Rough figures, taken from calculations and perturbed at random

{"compound": "wurtzite AlN", "space_group": "P63mc", "system": "Be on Al's site next to Hf on Al's site", "method": "approximate HSE06", "binding energy (neutral pair from neutral constituents, isolated defects minus complex) [eV]": 5.63}
{"compound": "ferroelectric orthorhombic HfO2", "system": "hafnium-site tantalum next to hafnium-site magnesium", "method": "approximate HSE06", "binding energy (Mg_{Hf}′′ + Ta_{Hf}• -> (Mg_{Hf}-Ta_{Hf})′, isolated defects minus complex) [eV]": 0.68}
{"compound": "diamond cubic Si", "space_group": "Fd-3m", "system": "Ge on Si's site next to Zn on Si's site", "method": "approximate HSE06", "binding energy (neutral pair from neutral constituents, isolated defects minus complex) [eV]": 0.23}
{"compound": "ordered Hf0.5Zr0.5O2", "space_group": "Pc, #7", "system": "zirconium vacancy defect next to hafnium-site silicon, an ordered alloy", "method": "approximate HSE06", "remark": "Si_Hf–v_Zr(-4) may not be converged; Si_Hf–v_Zr can rearrange into a lower defect; v_Zr can rearrange into a lower defect", "binding energy (Fermi level in the middle of the gap, isolated defects minus complex) [eV]": 1.79}